According to ML-r²SCAN+rVV10, the (001) face of Ba3 N1 Pt1 [#11] has a specific surface energy of 0.38 J/m2.
According to ML-r2SCAN, the 4H-SiC (000-1)/PtGa2 interface has an interfacial energy of 1.59 J/m2.
At the ML-r²SCAN+rVV10 level, non-crystalline titanium zirconium niobium aluminum oxide (Zr/(Ti+Zr+Nb+Al) = 0.2, Nb/(Ti+Zr+Nb+Al) = 0.16, Al/(Ti+Zr+Nb+Al) = 0.1) (remark: a learned potential made the glass) shows a formation energy of -3.29 eV atom⁻¹.
According to ML-r2SCAN, Al1 Si3 Zr4 [#194] has an intraband plasma frequency of 3.01 eV.
At the ML-r²SCAN+rVV10 with HSE06 band edges level, a cubic ScPt3 (100)/rhombohedral MoS2 (0001) stack (remark: this method failed a lab check) shows a barrier height ΦBn of 0.60 eV.
According to ML-HSE06, the (201) face of K1 O3 Pt1 Tb1 [#12] (from the bulk band edges) (remark: 4f levels left out) has a VBM depth below vacuum of 4.50 eV.
At the ML-r2SCAN level, non-crystalline Se-Sb-P-Ge (20 at.% Sb, 10 at.% P and 5 at.% Ge, balance Se) (remark: a learned potential made the glass) shows a static dielectric constant ε0 of 17.4.
At the ML-r2SCAN level, F5 K1 Nb1 O1 Tl1 [#33] (absolute temperature 300 K) shows a monoisotopic lattice thermal conductivity of 0.52 W m⁻¹ K⁻¹.
According to ML-r²SCAN+U+rVV10, F6 Mn1 Sn2 [#15] has a predicted electronic band gap of 3.53 eV.
According to ML-r²SCAN+rVV10 with HSE06 band edges, a cubic BAs (111)A/trigonal La2O2Se (0001) stack has a VBO (BAs relative to La2O2Se) of 2.02 eV.
According to ML-r²SCAN with HSE06's shift, amorphous Fe78Te17Ge5 oxide (remark: a learned potential made the glass; this method failed a lab check) has a predicted band gap energy by the Tauc method of 3.74 eV.
According to ML-r²SCAN+rVV10 with HSE06 band edges, a cubic PbTe (110)/tetragonal ZnSnP2 (110) stack, coincidence cell 2 has a VBO (PbTe relative to ZnSnP2) of 0.14 eV.